octalithium plumbate(01-12) surface (R-3, #148), from the bulk band edges
functional: ML-r²SCAN
ionization energy: 5.12 eV

pavonite (Bi3AgS5), (131) facet, from the bulk band edges
functional: ML-HSE
ionization energy: 5.07 eV

TmTlSe2(110) surface (P21/m, #11), from the bulk band edges
functional: ML-HSE
remark: 4f levels left out
ionization energy: 4.91 eV

ThBeN2(10-2) surface (P21, #4), from the bulk band edges
functional: ML-HSE
ionization energy: 4.04 eV

MnBa2P2(001) surface (Ibam, #72), from the bulk band edges
functional: ML-r2SCAN+rVV10
ionization energy: 2.40 eV

Mn2SiSe4(101) surface (Pnma, #62), from the bulk band edges
functional: ML-HSE
ionization energy: 5.79 eV

MnK2Sb2S6(011) surface (P21/c, #14), from the bulk band edges
functional: ML-r2SCAN+rVV10
ionization energy: 4.47 eV

Mg2Ca7C9O27(2-1-12) surface (P312, #149), from the bulk band edges
functional: ML-HSE
ionization energy: 7.39 eV

Ac2Pb4O11 (C2/c), (110) surface, from the bulk band edges
functional: ML-HSE
ionization energy: 7.12 eV

VCr2Cu2O9 (Pna21), (110) surface, from the bulk band edges
functional: ML-r2SCAN+U
ionization energy: 6.95 eV

In2SnTe (I-42d), (102) surface, from the bulk band edges
functional: ML-r2SCAN+rVV10
ionization energy: 4.64 eV

GaSi4H3Se(10-1) surface (P21/m, #11), from the bulk band edges
functional: ML-r²SCAN
ionization energy: 5.28 eV